Neural-network predictions.

Fe31TlO48 (No. 146), neutral O vacancy, O-rich limit
functional: ML-r2SCAN meta-GGA
defect formation energy: 2.51 eV

Ga8Si (No. 139), neutral Ga vacancy, Ga-rich limit
functional: ML-r2SCAN meta-GGA
defect formation energy: -0.18 eV

Ti2Ta2O9 (P2/m), neutral O vacancy, O-rich
functional: ML-r2SCAN meta-GGA
defect formation energy: 4.93 eV

Rh8Sn7AlY16 (No. 99), neutral Y vacancy, Y-rich limit
functional: ML-r2SCAN meta-GGA
defect formation energy: 1.48 eV

AsSbSe3 (No. 62), neutral Sb vacancy, Sb-rich limit
functional: ML-r2SCAN+rVV10
defect formation energy: 1.71 eV

NiCr3O4 (No. 218), neutral O vacancy, O-rich limit
functional: ML-r2SCAN meta-GGA
defect formation energy: 4.55 eV

ordered MoSe0.5S1.5 (No. 156), neutral S vacancy, S-rich limit
functional: ML-HSE06+D3
defect formation energy: 3.20 eV

DyCaCsSe3 (No. 14), neutral Dy vacancy, Dy-rich limit
functional: ML-r2SCAN meta-GGA
defect formation energy: 8.50 eV

AcO (No. 164), neutral Ac vacancy, Ac-rich limit
functional: ML-r2SCAN+rVV10
defect formation energy: 2.05 eV

Al2Co3Ge (No. 194), neutral Al vacancy, Al-rich limit
functional: ML-r2SCAN meta-GGA
defect formation energy: 2.64 eV

AlMo3N5 (Pmn21), neutral Al vacancy, Al-rich
functional: ML-r2SCAN meta-GGA
defect formation energy: 3.73 eV

Sr3BaIrO6 (R-3c), neutral Sr vacancy, Sr-rich
functional: ML-r2SCAN meta-GGA
defect formation energy: 5.44 eV

Ru3Ti2Hf (No. 8), neutral Ti vacancy, Ti-rich limit
functional: ML-r2SCAN meta-GGA
defect formation energy: 3.65 eV

AlPd2Sc2 (No. 71), neutral Sc vacancy, Sc-rich limit
functional: ML-r2SCAN meta-GGA
defect formation energy: 2.63 eV

Fe3TeY2 (No. 164), neutral Fe vacancy, Fe-rich limit
functional: ML-r2SCAN+rVV10
defect formation energy: 0.55 eV

YInV2O8 (I-4m2), neutral O vacancy, O-rich
functional: ML-r2SCAN meta-GGA
defect formation energy: 4.87 eV